Surrogate-model predictions for known or invented materials (not calculations)

trigonal VPaAlO<sub>6</sub> (P312) by ML-r2SCAN shifted to the HSE06 gap → onset of direct absorption at 1 per μm 2.72 eV
rhombohedral ZnRb<sub>2</sub>Cs<sub>2</sub>Sb<sub>2</sub> (R-3m) by ML-r2SCAN+rVV10 shifted to the HSE06 gap → onset of direct absorption at 1 per μm 2.10 eV
tetragonal MgLiPSe<sub>4</sub> (I-4) by ML-r2SCAN+rVV10 shifted to the HSE06 gap → onset of direct absorption at 1 per μm 3.39 eV
triclinic Al<sub>4</sub>In<sub>3</sub>KSe<sub>8</sub> (P1) by ML-r2SCAN+rVV10 shifted to the HSE06 gap → onset of direct absorption at 1 per μm 2.16 eV
tetragonal Pb<sub>2</sub>RbCs (I4<sub>1</sub>/acd) by ML-r2SCAN+rVV10 shifted to the HSE06 gap → onset of direct absorption at 1 per μm 1.08 eV
K3NaTh2O6 (C2/c) by ML-r2SCAN shifted to the HSE06 gap → onset of direct absorption at 1 per μm 5.54 eV
monoclinic Ba<sub>2</sub>GeF<sub>8</sub> (C2/m) by ML-r2SCAN shifted to the HSE06 gap → onset of direct absorption at 1 per μm 8.31 eV
monoclinic HCuSb<sub>2</sub>O<sub>6</sub> (C2/c) by ML-r2SCAN shifted to the HSE06 gap → onset of direct absorption at 1 per μm 2.03 eV
triclinic AuLi<sub>2</sub>P<sub>2</sub>O<sub>7</sub> (P1) by ML-r2SCAN shifted to the HSE06 gap → onset of direct absorption at 1 per μm 2.96 eV
SrLi2CaPoS2 (R-3m) by ML-r2SCAN+rVV10 shifted to the HSE06 gap → onset of direct absorption at 1 per μm 3.12 eV
monoclinic BiNaRbBr<sub>6</sub> (C2) by ML-r2SCAN+rVV10 shifted to the HSE06 gap → onset of direct absorption at 1 per μm 1.71 eV
cubic GaIn<sub>7</sub>P<sub>8</sub> (F-43m) by ML-r2SCAN+rVV10 shifted to the HSE06 gap → onset of direct absorption at 1 per μm 1.46 eV
triclinic Y<sub>12</sub>Gd<sub>4</sub>O<sub>23</sub> (P1) by ML-r2SCAN shifted to the HSE06 gap + SOC → onset of direct absorption at 1 per μm 2.04 eV
trigonal Sn<sub>2</sub>MgRb<sub>3</sub>Cl<sub>9</sub> (P-3m1) by ML-r2SCAN+rVV10 shifted to the HSE06 gap → onset of direct absorption at 1 per μm 3.37 eV
tetragonal ZnNa<sub>2</sub>SiTe<sub>4</sub> (I-42m) by ML-r2SCAN+rVV10 shifted to the HSE06 gap → onset of direct absorption at 1 per μm 2.09 eV
CaMgO2 (P4/mmm) by ML-r2SCAN shifted to the HSE06 gap → onset of direct absorption at 1 per μm 5.32 eV